Surrogate-model predictions

The Lu_In-V_In pair in cubic InP (space group F-43m) was studied in surrogate HSE06, where its binding energy (positive if they attract) (Lu_In(0) + v_In(0) + h⁺ → Lu_In–v_In(+1)) equals 0.39 eV.
Within estimated HSE06, a single Be atom replacing Ge immediately neighbouring an empty Ge lattice site in zinc-blende SiGe (an ordered alloy) is found to have a complex binding energy, Be_Ge(-2) + v_Ge(0) + 2 h⁺ → Be_Ge–v_Ge(0) of 0.87 eV.
An extra, interstitial Ni atom beside a Ni_i interstitial in silicon was studied in estimated HSE06, where its binding energy in the neutral charge state equals 0.12 eV.
Ti on Ga's site next to interstitial Mn in β-Ga2O3 was studied in surrogate HSE06, where its charge-neutral pair binding energy equals 0.2 eV.
As_int, q = 0 in ZnS (space group F-43m) (zinc-blende) was studied in estimated r2SCAN, where its migration enthalpy equals 0.68 eV.
Within ML-r²SCAN, interstitial vanadium diffusion in orthorhombic disilicon dinitride oxide (q=0) is found to have a migration barrier of 0.68 eV.
Within surrogate HSE06, Be substituting for Hf in the first coordination shell of Na at a site normally held by Hf in HfZrO4 (space group Pc) (an ordered alloy) is found to have a binding energy (positive if they attract) (Be_Hf(-1) + Na_Hf(-1) → Be_Hf–Na_Hf(-2)) of 1.42 eV.
A nearest-neighbor pair of a Zn atom occupying a Mo site and a Li atom occupying a Mo site in 2H-MoS2 (space group P63/mmc) was studied in estimated HSE06, where its complex binding energy, Li_Mo(-1) + Zn_Mo(-1) → Li_Mo–Zn_Mo(-2) equals 0.91 eV.
The Sc_Ti-Ni_i pair in anatase TiO2 was studied in ML-HSE06 (remark: shallow levels aren't counted), where its transition level below conduction band (+1/0) equals 1.15 eV.
Vacancy-mediated Si_N (V_N partner) in charge state +2 in wurtzite AlN was studied in ML-predicted r2SCAN, where its rate-limiting migration barrier equals 3.57 eV.
Within estimated HSE06, one C atom in an interstitial position adjacent to Ga on the Al sublattice in rhombohedral LaAlO3 is found to have a reaction energy gain for Ga_Al(0) + C_i(+4) → Ga_Al–C_i(+4) of 0.17 eV.
Within ML-estimated HSE06, the first-neighbour pair formed by an extra O atom between lattice sites and Si substituting for Hf in hafnon, HfSiO4 is found to have a defect-pair binding energy for Si_Hf(0) + O_i(-2) → Si_Hf–O_i(-2) of 0.83 eV.
The O_As-Te_As pair in cubic BAs (space group F-43m) was studied in ML-predicted HSE06 (remark: shallow levels aren't counted), where its energy of the +1/0 transition above the valence band top equals 0.66 eV.
The Ba_La-Hf_La complex in hexagonal La2O3 (space group P-3m1) was studied in ML-HSE06, where its binding energy (positive if they attract) (between neutral defects) equals 4.67 eV.
Diffusing As interstitials carrying total charge -1 in SiC (4H) was studied in ML-r2SCAN, where its migration barrier equals 1.7 eV.
Within estimated r2SCAN, migration of interstitial C in ZrO2 (space group P21/c) (monoclinic, charge 0) is found to have a hopping barrier for long-range diffusion of 2.09 eV.
Within ML-predicted HSE06, a complex of one Ni atom in an interstitial position and an extra Be atom between lattice sites at nearest-neighbour separation in tetragonal rutile SnO2 is found to have a fixed-charge binding energy for Be_i(+2) + Ni_i(0) + 2 e⁻ → Be_i–Ni_i(0) of 0.38 eV.
The F_O-Nb_Ge complex in alpha-quartz GeO2 (space group P3121) was studied in estimated HSE06 (remark: shallow levels aren't counted), where its ε(+2/0) − E_V equals 3.2 eV.
Within estimated HSE06, the P_Cu-O_i complex in cuprite (Cu2O) (remark: shallow levels aren't counted) is found to have a +1/0 thermodynamic level (from VBM) of 0.56 eV.
The Cr_i defect in the first coordination shell of a vacancy on the N sublattice in h-BN was studied in ML-estimated HSE06, where its neutral complex dissociation energy equals 4.11 eV.
Within estimated HSE06, substitutional Ge on the C site paired with Be at an interstitial site at nearest-neighbour distance in diamond is found to have a neutral-state association energy of 0.07 eV.
Sn substituting for Hf next to Fe on the Hf sublattice in monoclinic HfO2 was studied in estimated HSE06, where its binding energy of the pair in charge state -4 equals -0.58 eV.
Interstitially diffusing Au [+3] in Al2O3 (corundum) was studied in ML-estimated r2SCAN, where its kinetic barrier to long-range diffusion equals 2.7 eV.
The Sc_Si-Na_i pair in α-quartz SiO2 was studied in ML-estimated HSE06, where its energy lowering upon pairing, Sc_Si(-1) + Na_i(-1) → Sc_Si–Na_i(-2) equals 0.07 eV.
Within ML-estimated r2SCAN, magnesium migration by the vacancy mechanism in TiSi2 (space group Fddd) (C54, on Ti's site, paired with a vacancy of Ti) is found to have a rate-limiting migration barrier of 3.87 eV.
One Li atom in an interstitial position in the first coordination shell of Nb on the Si sublattice in zircon, ZrSiO4 was studied in ML-estimated HSE06 (remark: shallow levels aren't counted), where its energy of the -1/-2 transition above the valence band top equals 6.11 eV.
Within ML-estimated HSE06, a complex of substitutional Se on the N sublattice and substitutional Sr on the Ga sublattice in wurtzite GaN (remark: shallow levels aren't counted) is found to have a location of ε(+2/+1) above the valence band edge of 0.08 eV.
The nearest-neighbour configuration of Be occupying one Ge site and one In atom in place of a host Ge atom in germanium was studied in ML-estimated HSE06, where its binding energy of the neutral pair equals 0.03 eV.
Within estimated HSE06, a single Be atom replacing Si and Ge substituting for Si side by side in β-Si3N4 is found to have a fixed-charge binding energy for Be_Si(-1) + Ge_Si(0) → Be_Si–Ge_Si(-1) of 0.05 eV.
A nearest-neighbor pair of titanium on the calcium site and copper replacing a calcium atom in CaF2 (space group Fm-3m) was studied in ML-predicted HSE06 (remark: shallow levels aren't counted), where its thermodynamic +3/+2 level above the valence band equals 0.93 eV.
Within ML-estimated HSE06, a complex of Li replacing a W atom and a Li interstitial in 2H-WSe2 is found to have a binding energy when E_F lies at mid-gap of 1.34 eV.
Beryllium in place of one indium atom paired with a nitrogen atom occupying an oxygen site in bixbyite In2O3 (space group Ia-3) was studied in surrogate HSE06, where its charge-conserving binding energy for Be_In(0) + N_O(+4) → Be_In–N_O(+4) equals 2.97 eV.